# Estimates from a network trained on simulations for known or invented materials (not first-principles results)

ML-DFT-r2SCAN run on MnMgP2O7 (space group C2) finished: log-log slope of magnetic moment versus volume = 0.03
ML-DFT-r2SCAN run on tetragonal Ca2CoCuN (space group P4/mmm, tetragonal) finished: log-log slope of magnetic moment versus volume = 1.33
ML-r2SCAN+U run on Mn2GaVO6 (space group R3) finished: log-log slope of magnetic moment versus volume = 0.13
ML-r2SCAN+U run on cubic Cu3ZnCr4O12 (space group Im-3, cubic) finished: log-log slope of magnetic moment versus volume = 0.80
ML-DFT-r2SCAN run on trigonal Sr2InIrO6 (space group P-3m1, trigonal) finished: log-log slope of magnetic moment versus volume = 0.17
ML-DFT-r2SCAN run on hexagonal TaRu6As4 (space group P-6m2, hexagonal) finished: log-log slope of magnetic moment versus volume = 4.46
ML-r2SCAN+U run on triclinic EuSc2MoO6 (space group P1, triclinic) finished: log-log slope of magnetic moment versus volume = 0.14
ML-r2SCAN+rVV10 run on monoclinic AuMnLiTe3 (space group Cm, monoclinic) finished: log-log slope of magnetic moment versus volume = 0.25
ML-DFT-r2SCAN run on orthorhombic Mn2Fe4Pd2Pt27Au (space group Pmmm, orthorhombic) finished: log-log slope of magnetic moment versus volume = 0.48
ML-DFT-r2SCAN run on orthorhombic NiAs (space group Pnma, orthorhombic) finished: log-log slope of magnetic moment versus volume = 4.60
ML-DFT-r2SCAN run on Y10Ti4Al4CoOs (space group I4/mmm) finished: log-log slope of magnetic moment versus volume = 1.69
ML-DFT-r2SCAN run on monoclinic NiInPd2 (space group Cm, monoclinic) finished: log-log slope of magnetic moment versus volume = 2.12
ML-DFT-r2SCAN run on orthorhombic DyMnB4 (space group Pbam, orthorhombic) (remark: 4f moments left out) finished: log-log slope of magnetic moment versus volume = 2.87
ML-DFT-r2SCAN run on tetragonal Sc5MoPt4 (space group P4/mmm, tetragonal) finished: log-log slope of magnetic moment versus volume = 5.86
ML-DFT-r2SCAN run on tetragonal Sc4Ta4FePt6W3 (space group I-42m, tetragonal) finished: log-log slope of magnetic moment versus volume = 1.86
ML-DFT-r2SCAN run on monoclinic CuNi3Ag8F20 (space group Cc, monoclinic) finished: log-log slope of magnetic moment versus volume = 0.08